Al3LaCaO7 (Cmm2, no. 35), for T = 300 K
functional: ML-DFT-r2SCAN
tunnelling percent of conductivity: 33.3

LiY2OsO6 (P21/c), at 300 K
functional: ML-DFT-r2SCAN
tunnelling percent of conductivity: 11.6

BeLiPO4 (R-3, no. 148), for T = 300 K
functional: ML-r2SCAN+U
tunnelling percent of conductivity: 3.7

Sc3ZrMg4SbN6 (Pmmn, no. 59), for T = 300 K
functional: ML-DFT-r2SCAN
tunnelling percent of conductivity: 4.1

Cu4ZnVSiSe8 (I-4, no. 82), for T = 300 K
functional: ML-r2SCAN+rVV10
tunnelling percent of conductivity: 3.2

Cu3GeO2(BO3)2 (C2/m), at 300 K
functional: ML-r2SCAN+U
tunnelling percent of conductivity: 8.1

Ba2Se6BBr17 (I4/m, no. 87), for T = 300 K
functional: ML-r2SCAN+rVV10
tunnelling percent of conductivity: 43.0

HgSbSe2F (P-1, no. 2), for T = 300 K
functional: ML-r2SCAN+rVV10
tunnelling percent of conductivity: 23.5

CaSr4Te5 (R-3m, no. 166), for T = 300 K
functional: ML-r2SCAN+rVV10
tunnelling percent of conductivity: 2.9

ScAgSrSe3 (P21/m, no. 11), for T = 300 K
functional: ML-DFT-r2SCAN
tunnelling percent of conductivity: 15.8

Cr3CsS5 (C2/m, no. 12), for T = 300 K
functional: ML-DFT-r2SCAN
tunnelling percent of conductivity: 2.4

NiPS3 (R-3, no. 148), for T = 300 K
functional: ML-r2SCAN+rVV10
tunnelling percent of conductivity: 1.7